Estimates for ideal, clean interfaces

| Compound | Method | Remark | Work of separation [J/m2] |
|---|---|---|---|
| trigonal Sc₂C(0001)/perovskite Ti₃AlN(100) interface | estimated r2SCAN+rVV10 | - | 2.51 |
| Pm-3m YPt3(100) on F-43m GaSb(100) | estimated r2SCAN+rVV10 | this method failed a lab check: work of separation | 2.89 |
| P63/mmc TiSe(10-10) on P-6m2 NbN(10-11) | estimated r2SCAN+rVV10 | - | 2.03 |
| cubic YMg(100)/NaCl-type ThGe(100) interface | estimated r2SCAN+rVV10 | - | 1.98 |
| hexagonal Ti(101̄0)/trigonal Te(101̄0) interface | estimated r2SCAN+rVV10 | this method failed a lab check: work of separation | 3.06 |
| hexagonal Sr(101̄1)/trigonal TiTe₂(0001) interface | estimated r2SCAN+rVV10 | - | 1.48 |
| orthorhombic PdSe₂(001)/hexagonal SrCuAs(101̄0) interface | estimated r2SCAN+rVV10 | - | 0.88 |
| Ni(111)/PbF₂(111) | estimated r2SCAN+rVV10 | this method failed a lab check: a work of adhesion's change between two substrates | 0.84 |
| D03 Fe₃Al(100)/NiAs-type RhTe(101̄0) interface | estimated r2SCAN+rVV10 | - | 2.38 |
| P-3m1 CaI2(0001) on R-3m KTbS2(10-14) | estimated r2SCAN+rVV10 | - | 0.2 |
| cubic LuMg(100)/orthorhombic PtGe(001) interface | estimated r2SCAN+rVV10 | - | 3.45 |
| Pt(111)/LiF(001) | estimated r2SCAN+rVV10 | this method failed a lab check: a work of adhesion's change between two substrates | 0.51 |
| Fd-3m LiGa(110) on Im-3m Mo(110) | estimated r2SCAN+rVV10 | - | 3.42 |
| hexagonal TaSi₂(101̄0)/cubic MgAu(110) interface | estimated r2SCAN+rVV10 | - | 2.2 |
| tetragonal WSi₂(001)/orthorhombic Hf₃AlN(001) interface | estimated r2SCAN+rVV10 | - | 3.65 |
| A15 Cr₃Si(111)/cubic ZrO₂(111) interface | estimated r2SCAN+rVV10 | this method failed a lab check: work of separation | 3 |
| Al(111)/β-gallia-type Ga₂O₃(100) | estimated r2SCAN+rVV10 | this method failed a lab check: a work of adhesion's change between two substrates | 0.81 |
| CsCl-type NdCd(100)/SiC(100) [F4̄3m] interface | estimated r2SCAN+rVV10 | this method failed a lab check: work of separation | 4.16 |
| Na(110)/W₂C(111) | estimated r2SCAN+rVV10 | this method has passed no lab check, and failed one on pairs that react | 1.43 |
| orthorhombic InGaN₂(100) [wurtzite (11-20)]/rhombohedral NaHoS₂(101̄4) interface | estimated r2SCAN+rVV10 | - | 1.51 |
| rhombohedral RbSmSe₂(101̄1)/cubic PbS(100) interface | estimated r2SCAN+rVV10 | - | 0.37 |
| hexagonal Co(0001)/hexagonal NaO(0001) interface | estimated r2SCAN+rVV10 | this method failed a lab check: work of separation | 1.66 |
| Cd(0001)/ZnO(101̄0) | estimated r2SCAN+rVV10 | this method failed a lab check: a work of adhesion's change between two substrates | 0.88 |
| C2/m NbSb2(10-1) on Pm-3m VRh3(100) | estimated r2SCAN+rVV10 | - | 2.98 |
| orthorhombic CrB(111)/antifluorite Ir₂P(100) interface | estimated r2SCAN+rVV10 | - | 5.49 |
| tetragonal TaP(001)/hexagonal Sc₅Ge₃(0001) interface | estimated r2SCAN+rVV10 | - | 3.32 |
| tetragonal YSi₂(103)/hexagonal Pd₂Ge(101̄0) interface | estimated r2SCAN+rVV10 | - | 2.63 |
| Y(0001)/NaCl(110) | estimated r2SCAN+rVV10 | this method failed a lab check: a work of adhesion's change between two substrates | 0.76 |
| cubic BN(110)/C-type Dy₂O₃(110) interface | estimated r2SCAN+rVV10 | - | 1.85 |
| cubic PdCu₃(111)/γ′-Cu₃Al(100) interface | estimated r2SCAN+rVV10 | - | 3.74 |
| hexagonal Ti(0001)/rhombohedral Sr₃P₂O₈(011̄5) interface | estimated r2SCAN+rVV10 | this method failed a lab check: work of separation | 1.59 |
| L12 ThRh₃(111)/InSe(0001) [P6₃/mmc] interface | estimated r2SCAN+rVV10 | this method failed a lab check: work of separation | 1.48 |